Neural-network predictions for possibly hypothetical materials (not calculations).

AgGa5Te8 in I-43d; ML-HSE06 with spin-orbit coupling where it matters, over all directions; electron band mass: 0.197 m_e
amorphous Hf₀.₅₄Se₀.₃₄Ge₀.₁₂; ML-r2SCAN+rVV10 (remark: a learned potential made the glass); density ρ: 10.67 g/cc
K₂WS₃ in P1̄, #2; ML-r2SCAN+rVV10; electron band mass: 3.5 m_e
crystalline LaTa on amorphous ZrO2; ML-r2SCAN (remark: a learned potential made the glass; this method failed a lab check); Φ_m,eff: 3.52 eV
WRh₅Zn₄ in P4/mmm, #123; ML-r2SCAN; enthalpy of formation: -0.39 eV atom⁻¹
TiZnGa₂ in P4₂/mmc, #131; ML-r2SCAN; enthalpy of formation: -0.38 eV atom⁻¹
AlSiS₃ in C2/m, #12, (010) slab; ML-r2SCAN; VBM depth below vacuum: 6.18 eV
amorphous aluminum tellurium oxynitride (Al₀.₇₅Te₀.₂₅O₀.₈₆₄N₀.₅₀₇); ML-r2SCAN+rVV10 (remark: a learned potential made the glass); Young's modulus: 136 GPa
Ba₄Ca₆Ta₂Sn₃O₂₀ in C2/m, #12; ML-r2SCAN+rVV10, quasi-harmonic to first order; r2SCAN-calculated average linear thermal expansivity at room temperature: 10.1 ×10⁻⁶ K⁻¹
TiRh₃ contact on Ge (111); ML-r2SCAN; areal energy density of the interface: 0.14 J/m^2
ordered Hg₀.₅Cd₀.₅S in Pmn2₁, #31; ML-r2SCAN (remark: without LO-TO splitting); highest optical phonon frequency at Γ: 295 1/cm
amorphous Sb36Ge18Te46; ML-r2SCAN+rVV10 (remark: a learned potential made the glass); formation energy E_f: 0.06 eV atom⁻¹
Al₀.₆₂₅In₀.₃₇₅As/In₀.₉₃₇₅Al₀.₀₆₂₅As₀.₉₃₇₅Sb₀.₀₆₂₅ heterojunction on InP(001); ML-HSE06 with spin–orbit coupling (remark: this method failed a lab check); conduction band offset ΔE_c (positive if lower in In₀.₃₇₅Al₀.₆₂₅As): -0.79 eV
orthorhombic GaO₂H (100)/hexagonal Mg (0001) interface; ML-r2SCAN+rVV10 (remark: this method failed a lab check); interfacial work of separation: 0.97 J/m^2
CaGa₂S₄ in Fddd, #70, antisite Ga on the Ca sublattice; ML-HSE06 (remark: further charges may be stable); (0/-1) CTL above the VBM: 1.54 eV
RhPtAgIn in F4̄3m, #216, (111) slab; ML-r2SCAN; DFT-r2SCAN adsorption energy of atomic hydrogen: -0.65 eV